Approximate values from a learned model for known or invented materials

crystal	symmetry	system	theory	remark	result
SbS2	C2	-	ML-r2SCAN+D4	-	incompressibility 21 GPa
monoclinic Al₂₀CuPd₇	C2/m, monoclinic	-	ML-r²SCAN	-	plasma energy 4.5 eV
solid solution of iodine in aluminum at a temperature of 700 K	-	-	ML-r²SCAN	-	ΔG_seg at grain boundaries -1.8 eV
monoclinic KPdSe(001) surface	P2₁/c, monoclinic	from the bulk band edges	ML-HSE	-	valence band maximum below the vacuum level 3.3 eV
orthorhombic HfRhSi(013) surface	Pnma, orthorhombic	-	ML-r²SCAN	-	WF 4.2 eV
amorphous Ti0.8P0.2O2.1 on GaN	-	-	ML-r2SCAN with hybrid band edges	a learned potential made the glass; this method failed a lab check	CBO (Ti₀.₈P₀.₂O₂.₁ relative to GaN) 1.0 eV
hexagonal GaN(101̄0)/cubic GaAs(100) interface	-	-	ML-r2SCAN+rVV10	this method failed a lab check	work of separation per unit area 1.6 J m⁻²
orthorhombic Al₂V₃Ga₂Cu₅Pt₃	Pmm2, orthorhombic	-	ML-r²SCAN	-	plasma energy 2.2 eV
monoclinic HgWO₃F₂(001) surface	P2₁/m, monoclinic	from the bulk band edges	ML-r²SCAN	-	valence band maximum below the vacuum level 8.4 eV
monoclinic Ag₂Zn₄W₄GeO₁₆F₆	C2/m, monoclinic	-	ML-r2SCANh	-	predicted E_gap 3.5 eV
monoclinic Ba₂Zn(AsO₄)₂	C2/m, monoclinic	-	ML-r²SCAN	without LO-TO splitting	ω_max(Γ) 866 cm-1
trigonal AlCrUO₆	P3̄1c, trigonal	-	ML-r2SCAN+U	-	predicted E_gap 1.5 eV
amorphous Si66Al27Co7 oxynitride with 33% N	-	-	ML-r2SCAN with HSE06's shift	a learned potential made the glass; this method failed a lab check	predicted Tauc gap 4.5 eV
monoclinic NpTaO₅	C2/c, monoclinic	-	ML-r2SCAN+rVV10	-	modulus of elasticity in shear 76 GPa
crystalline Hf₃NbN₄/Al₂O₃ interface	-	-	ML-r²SCAN	a learned potential made the glass	unrelaxed interfacial separation energy per unit area 1.0 J m⁻²
orthorhombic BaSrCaSi₂O₇	Pmn2₁, orthorhombic	-	ML-r²SCAN	-	ε(0) 12
film of cubic MgPd(110) on hexagonal Sc₂O₂S(0001)	-	-	ML-r2SCAN+rVV10 with HSE06 band edges	this method failed a lab check	n-SBH 0.8 eV
amorphous SiO₂/HfO₂ with a mixed-oxide dipole layer (50% In, 50% Tl)	-	-	ML-r²SCAN	a learned potential made the glass; this method failed a lab check; the HfO2 is largely crystalline	gate threshold voltage shift -0.78 V
monoclinic Ca₆La₃Eu₃Te₂O₂₁(101̄) surface	P2/c, monoclinic	-	ML-r²SCAN	-	valence band maximum below the vacuum level 4.7 eV
amorphous silicon magnesium oxynitride (Si₀.₈₅Mg₀.₁₅O₁.₂₁₂N₀.₄₂₆)	-	-	ML-r2SCAN with HSE06's shift	a learned potential made the glass; this method failed a lab check	predicted Tauc gap 5.6 eV
triclinic Hf₉Zr₃Bi₁₂C₈(012) surface	P1̄, triclinic	-	ML-r²SCAN	-	γ_surf 0.6 J m⁻²
tetragonal K₂HfMo₂O₉	P4₂/m, tetragonal	-	ML-r2SCAN+U	-	incompressibility 34 GPa
Hf-ended aluminium diboride-type HfB₂(0001) with a Co(0001) overlayer	-	-	ML-r2SCAN+rVV10	this method failed a lab check	interface separation energy 5.0 J m⁻²
GeS₂ homobilayer	-	-	ML-r2SCAN+rVV10	this method failed a lab check	separation energy per unit area 0.24 J m⁻²
cubic Co₄InS₈	F4̄3m, cubic	-	ML-r2SCAN+rVV10	-	formation energy from the elements -0.5 eV/atom
amorphous Se₀.₄₈Ge₀.₃₂Si₀.₂	-	-	ML-r2SCAN with HSE06's shift	a learned potential made the glass; this method failed a lab check	predicted Tauc gap 1.1 eV
orthorhombic Nb₂Pd₃S₈	Pbam, orthorhombic	native sulfur interstitial, in the growth that favours it most	ML-r2SCAN with HSE06 band edges	further charges may be stable	defect formation energy E^f for a mid-gap Fermi level 1.1 eV
Zn(0001) on Nb2O5(111) (B-type pentoxide structure)	-	-	ML-r2SCAN+rVV10	this method failed a lab check	interface separation energy 0.5 J m⁻²
amorphous P64Ba36 oxide	-	-	ML-r²SCAN	a learned potential made the glass	static dielectric constant 8
monoclinic Ag₂TeO₃	C2/c, monoclinic	-	ML-r²SCAN	-	electron effective mass 1.2 mₑ
hexagonal Ba₂SrZn₃Si₃	P6̄m2, hexagonal	-	ML-r²SCAN	-	incompressibility 50 GPa
orthorhombic LaCrOS₂	Pnma, orthorhombic	-	ML-r²SCAN	-	predicted E_gap 1.3 eV